ML-r2SCAN gives a solid solution of ruthenium in aluminum at a temperature of 450 K a GB segregation free energy of -0.48 eV.
ML-r2SCAN predicts that Pt in Al at 700 K has a GB segregation free energy of -0.56 eV.
ML-r2SCAN predicts that F in Pt at 450 K has a GB segregation free energy of -0.68 eV.
ML-r2SCAN gives a solid solution of indium in aluminum at a temperature of 650 K a GB segregation free energy of -0.50 eV.
ML-r2SCAN gives a solid solution of mercury in copper at a temperature of 450 K a GB segregation free energy of -0.54 eV.
ML-r2SCAN gives a solid solution of iodine in nickel at a temperature of 850 K a GB segregation free energy of -1.30 eV.
ML-r2SCAN predicts that a solid solution of molybdenum in nickel at a temperature of 800 K has a GB segregation free energy of -0.28 eV.
ML-r2SCAN predicts that a solid solution of barium in molybdenum at a temperature of 600 K has a GB segregation free energy of -2.54 eV.
ML-r2SCAN gives a solid solution of boron in tungsten at a temperature of 450 K a GB segregation free energy of -3.41 eV.
ML-r2SCAN predicts that O in Ag at 900 K has a GB segregation free energy of -0.32 eV.
ML-r2SCAN predicts that K solute in hcp Co at 650 K has a GB segregation free energy of -1.74 eV.
ML-r2SCAN gives a solid solution of gallium in silver at a temperature of 400 K a GB segregation free energy of -0.18 eV.
ML-r2SCAN predicts that a solid solution of vanadium in titanium at a temperature of 400 K has a GB segregation free energy of -0.23 eV.
ML-r2SCAN gives a solid solution of phosphorus in molybdenum at a temperature of 500 K a GB segregation free energy of -1.83 eV.
ML-r2SCAN predicts that a solid solution of germanium in tungsten at a temperature of 400 K has a GB segregation free energy of -1.52 eV.
ML-r2SCAN predicts that a solid solution of antimony in cobalt at a temperature of 700 K has a GB segregation free energy of -0.67 eV.
ML-r2SCAN predicts that a solid solution of rhodium in copper at a temperature of 650 K has a GB segregation free energy of -0.13 eV.
ML-r2SCAN predicts that a solid solution of iodine in rhodium at a temperature of 500 K has a GB segregation free energy of -1.34 eV.
ML-r2SCAN predicts that O in Rh at 650 K has a GB segregation free energy of -1.17 eV.
ML-r2SCAN gives a solid solution of niobium in aluminum at a temperature of 750 K a GB segregation free energy of -0.37 eV.
ML-r2SCAN predicts that Mn solute in hcp Co at 700 K has a GB segregation free energy of -0.22 eV.
ML-r2SCAN gives As in Cu at 400 K a GB segregation free energy of -0.64 eV.
ML-r2SCAN gives a solid solution of strontium in ruthenium at a temperature of 450 K a GB segregation free energy of -1.69 eV.
ML-r2SCAN predicts that Nb in Al at 650 K has a GB segregation free energy of -0.37 eV.
ML-r2SCAN gives a solid solution of scandium in copper at a temperature of 500 K a GB segregation free energy of -0.84 eV.
ML-r2SCAN gives a solid solution of lithium in tungsten at a temperature of 500 K a GB segregation free energy of -0.84 eV.
ML-r2SCAN gives Hf solute in hcp Co at 750 K a GB segregation free energy of -0.67 eV.
ML-r2SCAN gives a solid solution of gallium in ruthenium at a temperature of 600 K a GB segregation free energy of -0.53 eV.
ML-r2SCAN gives P in Cu at 750 K a GB segregation free energy of -0.84 eV.
ML-r2SCAN predicts that Zr solute in hcp Co at 900 K has a GB segregation free energy of -0.87 eV.
ML-r2SCAN gives a solid solution of chromium in ruthenium at a temperature of 750 K a GB segregation free energy of -0.18 eV.